Estimates, from a fitted model

For each compound: ML-estimated room-temperature thermal conductivity [W/m·K]; ML-estimated modulus of rigidity [gigapascals]; ML-estimated formation enthalpy [eV/at.]
As$_2$CuPd = 19.1, 37.0, -0.25
Sc0.39Er1.61Si2O7 = 3.66, 69, -3.57
CaNi = 47.3, 21.7, -0.10
Cs3NiBr5 = 0.53, 5.4, -1.57
CaEr$_2$O$_4$ = 2.25, 69, -3.73
Li0.5InTe2Ir0.027Au0.423 = 1.01, 13.6, -0.47
Co$_6$O$_{19}$Sc$_2$Si$_5$ = 3.43, 67, -2.57
S$_7$V$_5$ = 3.34, 54, -1.16